Surrogate-model predictions

estimated r²SCAN+rVV10 gives Sb2Te2Se(0001) (R-3m) on a K3AuO(100) (Pm-3m) substrate a work of separation of 0.34 J/m². estimated r²SCAN+rVV10 gives ZrB2(10-11) (P6/mmm) on a TlSbTe2(0001) (R-3m) substrate (remark: this method failed a lab check: work of separation) a work of separation of 0.68 J/m². estimated r²SCAN+rVV10 gives ErMg(100) (Pm-3m) on a Sr2ZnN2(001) (I4/mmm) substrate (remark: this method failed a lab check: work of separation) a work of separation of 2.28 J/m². estimated r²SCAN+rVV10 predicts that Nb3Te4(10-10) (P63/m) on a HoTl(110) (Pm-3m) substrate has a work of separation of 1.67 J/m². estimated r²SCAN+rVV10 gives ScRh3(111) (Pm-3m) on a Pd(100) (Fm-3m) substrate a work of separation of 3.93 J/m². estimated r²SCAN+rVV10 gives Fm-3m NiSi2(110) on Cmcm FeAl6(001) a work of separation of 1.89 J/m². estimated r²SCAN+rVV10 gives RuAl(110) on MoSi2(001) (molybdenum disilicide structure) (remark: this method has passed no lab check, and failed one on pairs that react) a work of separation of 4.2 J/m². estimated r²SCAN+rVV10 predicts that Fm-3m Cu(110) on Pm-3m LaPb3(111) has a work of separation of 2.04 J/m². estimated r²SCAN+rVV10 gives the TiSi-terminated Ti5Si3(0001)/CuPd(110) interface (remark: this method has passed no lab check, and failed one on pairs that react) a work of separation of 3.79 J/m². estimated r²SCAN+rVV10 gives ZrSiS(001) (P4/nmm) on a Se(10-10) (P3121) substrate (remark: this method failed a lab check: work of separation) a work of separation of 0.23 J/m². estimated r²SCAN+rVV10 predicts that Pd3Te2(010) (Cmcm) on a Mo2C(101) (Pbcn) substrate has a work of separation of 3.15 J/m². estimated r²SCAN+rVV10 gives SrAgP(10-14) (P63/mmc) on an AlSb(100) (F-43m) substrate a work of separation of 1.3 J/m². estimated r²SCAN+rVV10 gives LiPb(11-20) (R-3m) on a Ru5Si3(010) (Pbam) substrate a work of separation of 2.11 J/m². estimated r²SCAN+rVV10 predicts that Mo2N(100) (I41/amd) on an Au(111) (Fm-3m) substrate has a work of separation of 2.58 J/m². estimated r²SCAN+rVV10 predicts that Ba2Nb5O9(001) (P4/mmm) on a RuB2(110) (Pmmn) substrate has a work of separation of 1.64 J/m². estimated r²SCAN+rVV10 gives Lu(10-11) (P63/mmc) on a TiB2(10-11) (P6/mmm) substrate a work of separation of 3.41 J/m².